Crystal & Functional & Remark & Result \\
\hline
LaAlO3/BiGaO3 on NaNbO3(001) & an ML model of a dielectric-dependent hybrid with spin–orbit coupling & this method failed a lab check & valence band offset of LaAlO3 with respect to BiGaO3 -1.01 eV \\
CaSnO3/LaAlxSc1−xO3 (x = 0.5) on SrZrO3(001) & an ML model of a dielectric-dependent hybrid with spin–orbit coupling & this method failed a lab check & valence band offset of CaSnO3 with respect to LaAl0.5Sc0.5O3 -0.67 eV \\
PbTiO3/KxNa1−xSbO3 (x = 0.5) on PrScO3(001) & an ML model of a dielectric-dependent hybrid with spin–orbit coupling & this method failed a lab check & valence band offset of PbTiO3 with respect to K0.5Na0.5SbO3 1.52 eV \\
β-(InxGa1−x)2O3 (x = 0.25)/β-Al0.25In0.25Ga1.5O3 on β-Ga2O3(010) & an ML model of a dielectric-dependent hybrid with spin–orbit coupling & this method failed a lab check & valence band offset of β-In0.5Ga1.5O3 with respect to β-Al0.25In0.25Ga1.5O3 0.03 eV \\
La0.5Y0.5Al0.75Sc0.25O3/LaAlxY1−xO3 (x = 0.75) on Ba0.5Sr0.5HfO3(001) & an ML model of a dielectric-dependent hybrid with spin–orbit coupling & this method failed a lab check & valence band offset of La0.5Y0.5Al0.75Sc0.25O3 with respect to LaAl0.75Y0.25O3 -0.10 eV \\
SrHfxGe1−xO3 (x = 0.25)/BaxPb1−xZrO3 (x = 0.5) on LaInO3(001) & an ML model of a dielectric-dependent hybrid with spin–orbit coupling & this method failed a lab check & valence band offset of SrHf0.25Ge0.75O3 with respect to Ba0.5Pb0.5ZrO3 -0.46 eV \\
β-AlIn0.25Ga0.75O3/β-Al0.5In0.5GaO3 on β-Ga2O3(001) & an ML model of a dielectric-dependent hybrid with spin–orbit coupling & this method failed a lab check & valence band offset of β-AlIn0.25Ga0.75O3 with respect to β-Al0.5In0.5GaO3 -0.36 eV \\
β-Al0.75In0.5Ga0.75O3/β-Al0.25In0.25Ga1.5O3 on β-Al0.5In0.5GaO3(001) & an ML model of a dielectric-dependent hybrid with spin–orbit coupling & this method failed a lab check & valence band offset of β-Al0.75In0.5Ga0.75O3 with respect to β-Al0.25In0.25Ga1.5O3 0.00 eV \\